These calculated values have been blurred a little, so none is exact

When the (Au_Si–H_i) defect complex in Si (silicon) is calculated with approximate hybrid DFT (HSE06), the E_b (E_F at the VBM, energy cost of separating the pair) is 0.48 eV.
When the (S_N–Sc_Ga) defect complex in GaN (gallium nitride) is calculated with approximate hybrid DFT (HSE06), the E_b (E_F at the VBM, energy cost of separating the pair) is 0.17 eV.
We ran approximate DFT (r2SCAN) on migration of the Ta interstitial in HfO2 (hafnium oxide) (P2_1/c) (monoclinic, charge state +2, unpaired electrons: 1) and found that its migration barrier E_m in the [1 0 1] direction is 2.98 eV.
We ran approximate hybrid DFT (HSE06) on the (N_O–V_O) defect complex in theta-alumina and found that its charge-state transition level (+1/-1) referenced to the VBM is 3.98 eV.
When Au migration by the vacancy mechanism in Rh (Fm-3m) (fcc, on Rh's site, paired with a vacancy of Rh) is calculated with approximate DFT (r2SCAN), the ΔE_m for 3D migration is 2.06 eV.
When the W_Zr defect in monoclinic zirconia is calculated with approximate hybrid DFT (HSE06), the charge-state transition level (0/-1) referenced to the VBM is 4.64 eV.
We ran approximate hybrid DFT (HSE06) on migration of the F interstitial in BN (boron nitride) (P6_3/mmc) (hexagonal, charge state -1) and found that its energy barrier for migration within the (0 0 1) plane is 0.39 eV.
When the (B_C–Mg_Si) defect complex in 4H-silicon carbide is calculated with approximate hybrid DFT (HSE06) (remark: B_C–Mg_Si can rearrange into a lower defect), the E_b (B_C′ + Mg_Si′ -> (B_C–Mg_Si)′′, energy cost of separating the pair) is 0.07 eV.
When the (Ga_Cd–V_Te) defect complex in CdTe (cadmium telluride) is calculated with approximate hybrid DFT (HSE06), the E_b (Ga_Cd^{•} + V_Te^{••} -> (Ga_Cd–V_Te)^{•••}, energy cost of separating the pair) is -1.01 eV.
We ran approximate hybrid DFT (HSE06) on the (S_O–Zr_Si) defect complex in alpha-quartz silica and found that its charge-state transition level (+1/0) referenced to the VBM is 2.41 eV.
When the (Al_Ga–Cl_O) defect complex in β-gallium oxide is calculated with approximate hybrid DFT (HSE06), the E_b (Fermi level at the host's own trapped hole's level, energy cost of separating the pair) is -0.09 eV.
When the (N_O–Si_Hf) defect complex in HfZrO4 (HZO) (Pc) (long-range-ordered alloy) is calculated with approximate hybrid DFT (HSE06) (remark: N_O–Si_Hf(+5) has rearranged away from the named sites; N_O–Si_Hf(+5) may not be converged; the host may rearrange around N_O(+5); N_O(+5) may not be converged), the E_b (N_O^{•••••} + Si_Hf^{×} -> (N_O–Si_Hf)^{•••••}, energy cost of separating the pair) is 2.56 eV.